Estimates, from a fitted model

compound | ML-estimated band gap [electron volts]
CsSrPS4: 3.9
I41/amd Lu0.49Ho0.51VO4: 3.7
Sr2K2S2O9: 7.3
La6MgGe4Te2Se14: 1.5
Na2ZnGe1.8Sn0.2S6: 2.9
Co3Ti3ClO10: 2.1
Ba4Zr3Si2Ge3S17: 2.2
ScCuS1.4Se0.6: 1.6
strontium iron niobate (Sr2FeNbO6): 2.1
Ag2SrSn0.1Ge0.9S4: 1.8
C2/m K0.94Rb0.06Cu3S2: 1.5
NaSb2S4: 1.8
P212121 CsGdGeO4: 5.3
Sr2Rb2GeS5: 3.3
Al2GeO3: 3.0
Pnma Zn2SiS4: 3.6
Ti0.25Ge0.75O2: 3.6
Rb3YSi2O7: 5.8
Ba2Ru0.94Zr0.06O4: 0.49
HgSm2Se4: 1.4
CsMg0.06W1.94O6: 3.0
Cr2W1.3Mo0.7O7: 1.2
Pt0.99Ge0.01O: 1.0
Ba0.9Sr0.1FeO2.5: 2.2
Fe0.136Ti0.034ZrSe2: 0.50
Ru5C19O19: 3.4
C2/m Sr2SnCu2Se5: 1.3
I4Se16Sn: 1.6
HfS1.55Se0.45: 1.7
C2/c Sn1.96Pd0.04S9: 1.9
Ge0.22Pb0.78Se0.9S0.1: 0.58
La0.8Nd0.2P: 0.44